Machine-learning estimates, not calculations

Within estimated r²SCAN+rVV10, Au(111) on top of PbWO4(101) (scheelite type) (remark: this method failed a lab check: a work of adhesion's change between two substrates) is found to have a work of separation of 0.56 J/m².

Within estimated r²SCAN+rVV10, P6/mmm TiB2(10-11) on R-3m NaN3(11-20) (remark: this method failed a lab check: work of separation) is found to have a work of separation of 0.79 J/m².

Within estimated r²SCAN+rVV10, a B2 YAg(110)/hexagonal ZnO(11-20) junction (remark: this method failed a lab check: work of separation) is found to have a work of separation of 2.4 J/m².

a B2 VTc(110)/trigonal BaMg2As2(10-11) junction was studied in estimated r²SCAN+rVV10 (remark: this method failed a lab check: work of separation), where its work of separation equals 1.54 J/m².

I-42d CdGeAs2(101) on F-43m InP(110) was studied in estimated r²SCAN+rVV10, where its work of separation equals 0.78 J/m².

Within estimated r²SCAN+rVV10, a fcc Th(100)/cubic C(110) junction (remark: this method failed a lab check: work of separation) is found to have a work of separation of 4.71 J/m².

Within estimated r²SCAN+rVV10, P63/mmc Cd(0001) on C2/m TaSb2(001) is found to have a work of separation of 1.74 J/m².

Within estimated r²SCAN+rVV10, a cubic YbHg(100)/rhombohedral Sb(0001) junction is found to have a work of separation of 1.5 J/m².

Within estimated r²SCAN+rVV10, an orthorhombic TiSi(001)/CsCl-type HoHg(110) junction is found to have a work of separation of 2.33 J/m².

Within estimated r²SCAN+rVV10, In(101) on Zr-ended ZrB2(0001) (aluminium diboride structure) (remark: this method has passed no lab check, and failed one on pairs that react) is found to have a work of separation of 3.03 J/m².

P4/mmm TiAl(001) on P312 SrGeTeO6(11-20) was studied in estimated r²SCAN+rVV10 (remark: this method failed a lab check: work of separation), where its work of separation equals 5.16 J/m².

Within estimated r²SCAN+rVV10, a fcc Pd(111)/TiSi2(010) [Cmcm] junction is found to have a work of separation of 4.37 J/m².

a monoclinic TaTe2(20-1)/rhombohedral CaUO4(01-12) junction was studied in estimated r²SCAN+rVV10 (remark: this method failed a lab check: work of separation), where its work of separation equals 0.38 J/m².

NiAl(110) on top of NbSi2(11−21) (C40 type) was studied in estimated r²SCAN+rVV10 (remark: this method has passed no lab check, and failed one on pairs that react), where its work of separation equals 3.09 J/m².

Pm-3m LaPb3(111) on P42/nmc Nb4O5(201) was studied in estimated r²SCAN+rVV10, where its work of separation equals 1.5 J/m².

Within estimated r²SCAN+rVV10, Im-3m W(110) on P63/mmc RhTe(10-10) is found to have a work of separation of 3.41 J/m².

Within estimated r²SCAN+rVV10, a bcc K(111)/cubic Ca(111) junction is found to have a work of separation of 0.47 J/m².

Within estimated r²SCAN+rVV10, C2/m Ni3Sn4(001) on Pm-3m MgAg(111) is found to have a work of separation of 1.79 J/m².

Within estimated r²SCAN+rVV10, a C15 HfMo2(110)/WC-type MoP(10-11) junction is found to have a work of separation of 4.66 J/m².

Pm-3m BaZrO3(100) on I-42d MgGeP2(001) was studied in estimated r²SCAN+rVV10, where its work of separation equals 1.29 J/m².

a bcc W(100)/half-Heusler ZrCoBi(110) junction was studied in estimated r²SCAN+rVV10 (remark: this method failed a lab check: work of separation), where its work of separation equals 3.65 J/m².

Within estimated r²SCAN+rVV10, a hexagonal Hf(10-10)/α-Ga(001) junction is found to have a work of separation of 3.15 J/m².

Within estimated r²SCAN+rVV10, a hexagonal Ti(10-10)/trigonal Ag2F(10-10) junction is found to have a work of separation of 3.9 J/m².

a pyrite-type CuS2(100)/perovskite KMgH3(110) junction was studied in estimated r²SCAN+rVV10 (remark: this method failed a lab check: work of separation), where its work of separation equals 0.7 J/m².

Within estimated r²SCAN+rVV10, a bcc K(100)/antifluorite Ir2P(110) junction is found to have a work of separation of 1.45 J/m².

Within estimated r²SCAN+rVV10, a hexagonal Li3As(10-10)/cubic InAs(111)A junction is found to have a work of separation of 1.04 J/m².

Within estimated r²SCAN+rVV10, a β-ZrMo2O8(001)/fluorite-type HgF2(110) junction is found to have a work of separation of 0.7 J/m².

Within estimated r²SCAN+rVV10, Pnma NiGe(101) on Pnma HfSi(001) is found to have a work of separation of 3.1 J/m².

Within estimated r²SCAN+rVV10, Fm-3m ScB12(100) on P63/mcm Ti5Si3(10-10) is found to have a work of separation of 4.93 J/m².

a tetragonal Nb5Te4(110)/hexagonal NdGa2(0001) junction was studied in estimated r²SCAN+rVV10, where its work of separation equals 1.58 J/m².

a hexagonal PtSb(10-11)/cubic NaCl(110) junction was studied in estimated r²SCAN+rVV10 (remark: this method failed a lab check: work of separation), where its work of separation equals 0.51 J/m².

a bcc Mo(110)/tetragonal Bi2O2Se(101) junction was studied in estimated r²SCAN+rVV10 (remark: this method failed a lab check: work of separation), where its work of separation equals 2.38 J/m².